Neither calculated nor measured, every value below is a machine-learned model's estimate of what the named method would find. Some random noise has been added.

For the Tl(0001)/rock salt-type TiC(001) stack with 4.7 B atoms per square nanometre between the layers (remark: not checked against measurements), the relaxed film-substrate work of separation expected from ML-estimated r2SCAN is about 1.2 J/m2.
The ML-estimated r2SCAN+rVV10 number for the relaxed adhesion energy (work per area to split the interface, minimized over which surface keeps the impurity) of the Cu(111)/C40-type TaSi2(0001) boundary decorated with S at a coverage of 0.15 ML (remark: this method has passed no lab check, and failed one on pairs that react) is 2.27 J/m2.
The ML-estimated r2SCAN functional places the impurity-modified work of separation for Re(0001) on tetragonal zirconia-type HfO2(101) with a sheet density of 6.7e14 C atoms per cm² between them (remark: not checked against measurements) at 0.9 J/m².
The predicted relaxed work of separation for the interface between TiAl(101) and LiCl(110) (rock salt structure) containing N at a dose of 1.0e15 cm^-2 (remark: not checked against measurements), using ML-estimated r2SCAN, is 0.6 J/m2.
